amorphous Si–N–O–H (35 at.% Si, 24 at.% N, 6 at.% O and 35 at.% H, 2.539 g/cm3)
functional: ML-r²SCAN+rVV10
remark: a learned potential made the glass
E-modulus: 128 GPa

amorphous GaZnWOx (Ga:Zn:W = 44:43:13)
functional: ML-r²SCAN+rVV10
remark: a learned potential made the glass
E-modulus: 82 GPa

amorphous B-O-N (N/(N+O) = 0.18)
functional: ML-r²SCAN+rVV10
remark: a learned potential made the glass
E-modulus: 50.5 GPa

amorphous BSiAlTiOx (B:Si:Al:Ti = 61:19:14:6)
functional: ML-r²SCAN+rVV10
remark: a learned potential made the glass
E-modulus: 43.0 GPa

amorphous Ga–Sn–Te (34 at.% Ga, 9 at.% Sn and 57 at.% Te)
functional: ML-r²SCAN+rVV10
remark: a learned potential made the glass
E-modulus: 29.6 GPa

amorphous Ge–Te–S (43 at.% Ge, 41 at.% Te and 16 at.% S)
functional: ML-r²SCAN+rVV10
remark: a learned potential made the glass
E-modulus: 26.3 GPa

amorphous Fe86Mg14 oxide
functional: ML-r²SCAN+rVV10
remark: a learned potential made the glass
E-modulus: 106 GPa

amorphous boron lutetium oxide (Lu/(B+Lu) = 0.45)
functional: ML-r²SCAN+rVV10
remark: a learned potential made the glass
E-modulus: 85 GPa

amorphous Ge–Sb–Te (34 at.% Ge, 47 at.% Sb and 19 at.% Te)
functional: ML-r²SCAN+rVV10
remark: a learned potential made the glass
E-modulus: 36.3 GPa

amorphous SiTaKOx (Si:Ta:K = 72:18:10)
functional: ML-r²SCAN+rVV10
remark: a learned potential made the glass
E-modulus: 57 GPa

amorphous SiCN (atomic ratio Si:C:N = 80:3:17, 2.309 g/cm3)
functional: ML-r²SCAN+rVV10
remark: a learned potential made the glass
E-modulus: 125 GPa

amorphous Si-Mg-O-N (cation ratio Si:Mg = 84:16, N/(N+O) = 0.43)
functional: ML-r²SCAN+rVV10
remark: a learned potential made the glass
E-modulus: 146 GPa

amorphous In–Ga–Se (15 at.% In, 6 at.% Ga and 79 at.% Se)
functional: ML-r²SCAN+rVV10
remark: a learned potential made the glass
E-modulus: 20.9 GPa

amorphous In–Ge–Te (24 at.% In, 40 at.% Ge and 36 at.% Te)
functional: ML-r²SCAN+rVV10
remark: a learned potential made the glass
E-modulus: 39.5 GPa

amorphous Zr–Si–Te–Se (57 at.% Zr, 13 at.% Si, 22 at.% Te and 8 at.% Se)
functional: ML-r²SCAN+rVV10
remark: a learned potential made the glass
E-modulus: 85 GPa

amorphous WAlTaOx (W:Al:Ta = 40:31:29)
functional: ML-r²SCAN+rVV10
remark: a learned potential made the glass
E-modulus: 57 GPa

amorphous Fe–Al–B (70 at.% Fe, 13 at.% Al and 17 at.% B)
functional: ML-r²SCAN
remark: a learned potential made the glass; the modulus is about 15% above a fully relaxed glass's
E-modulus: 161 GPa

amorphous Lu86Mo14 oxide
functional: ML-r²SCAN+rVV10
remark: a learned potential made the glass
E-modulus: 111 GPa

amorphous Ta82W10Ti8 oxide
functional: ML-r²SCAN+rVV10
remark: a learned potential made the glass
E-modulus: 84 GPa

amorphous TaTiBiBaOx (Ta:Ti:Bi:Ba = 45:26:21:8)
functional: ML-r²SCAN+rVV10
remark: a learned potential made the glass
E-modulus: 80 GPa

amorphous Nb70Ti23Ca7 oxide
functional: ML-r²SCAN+rVV10
remark: a learned potential made the glass
E-modulus: 77 GPa

amorphous La80Mo20 oxide
functional: ML-r²SCAN+rVV10
remark: a learned potential made the glass
E-modulus: 73 GPa

amorphous Fe62B38
functional: ML-r²SCAN
remark: a learned potential made the glass; the modulus is about 15% above a fully relaxed glass's
E-modulus: 225 GPa

amorphous Si68Se32
functional: ML-r²SCAN+rVV10
remark: a learned potential made the glass
E-modulus: 55 GPa

amorphous B–N (43 at.% B and 57 at.% N, 2.151 g/cm3)
functional: ML-r²SCAN+rVV10
remark: a learned potential made the glass
E-modulus: 173 GPa

amorphous yttrium gallium oxide (Ga/(Y+Ga) = 0.29)
functional: ML-r²SCAN+rVV10
remark: a learned potential made the glass
E-modulus: 110 GPa

amorphous Ni–Co–B (50 at.% Ni, 29 at.% Co and 21 at.% B)
functional: ML-r²SCAN
remark: a learned potential made the glass; the modulus is about 15% above a fully relaxed glass's
E-modulus: 149 GPa

amorphous SrTaOx (Sr:Ta = 87:13)
functional: ML-r²SCAN+rVV10
remark: a learned potential made the glass
E-modulus: 56 GPa

amorphous Si24Ge27Te49
functional: ML-r²SCAN+rVV10
remark: a learned potential made the glass
E-modulus: 28.6 GPa

amorphous Ge–As–Sb–S (32 at.% Ge, 15 at.% As, 49 at.% Sb and 4 at.% S)
functional: ML-r²SCAN+rVV10
remark: a learned potential made the glass
E-modulus: 40.4 GPa

amorphous Fe–Zr–W (83 at.% Fe, 12 at.% Zr and 5 at.% W)
functional: ML-r²SCAN
remark: a learned potential made the glass; the modulus is about 15% above a fully relaxed glass's
E-modulus: 132 GPa

amorphous hafnium silicon zirconium oxide (Si/(Hf+Si+Zr) = 0.26, Zr/(Hf+Si+Zr) = 0.2)
functional: ML-r²SCAN+rVV10
remark: a learned potential made the glass
E-modulus: 120 GPa